Compound; Symmetry; Case; Functional; Remark; Result
PdTa18Te9; P2/m, no. 10; -; ML-HSE06; -; predicted band gap 0.00 eV
Y9HgTaMo5O32; P2, no. 3; -; ML-r²SCAN; without LO-TO splitting; highest Γ-point phonon frequency 884 cm⁻¹
V3Tc on amorphous Al2O3; -; -; ML-r²SCAN; "a learned potential made the glass; this method failed a lab check"; Φ_m,eff 3.96 eV
Al8SbN7; F-43m, no. 216; Sb antisite on the Al site (SbAl); ML-DD-RSH-CAM; further charges may be stable; charge-state transition level (+1/0) referenced to the VBM 1.35 eV
Lu2ZrO5; P3_121, no. 152; vacancy on the O sublattice (VO); an ML model of the study of a defect (r2SCAN, against HSE06's band edges); further charges may be stable; defect formation energy at mid-gap under the most favorable growth conditions -1.20 eV
GdTaO4; P21/c; -; ML-r²SCAN; -; hole effective mass m_h* 3.6 m_0
body-centered tetragonal In; -; dilute V dopant; ML-r²SCAN; -; E_sol relative to the pure solute element 0.76 eV
ScBe2VGaN5; Cmm2, no. 35; -; ML-HSE06; -; predicted band gap 2.58 eV
c-BN(110) with an YH2 overlayer; -; -; ML-r2SCAN with HSE06 band edges; this method failed a lab check; n-type Schottky barrier height 2.49 eV
amorphous Sb13Se78Si9; -; -; an ML model of a learned potential; -; mass density 4.26 g/cm³
Ca5Rh3; I4/mcm, no. 140; -; ML-r²SCAN; -; bulk modulus K 47.7 GPa
PdTe2; Pa-3, no. 205; (100) surface; ML-r²SCAN; -; OOH adsorption energy (r2SCAN) 4.29 eV
GaAl2P3; Cc, no. 9; Mg atom occupying a Ga lattice site (MgGa); ML-DD-RSH-CAM; further charges may be stable; charge-state transition level (0/−1) referenced to the VBM 0.09 eV
CaCu6Sn; P-6m2; -; ML-r²SCAN; -; formation energy per atom -0.04 eV per atom
Ni2Sb3; R-3m, no. 166; (10-11) surface; ML-r2SCAN+D4; -; surface energy per unit area 0.76 J/m²
Ag2CdSnSeS3; Cm; In on Cd's site; ML-HSE06; further charges may be stable; charge-state transition level (+1/0) referenced to the VBM 1.10 eV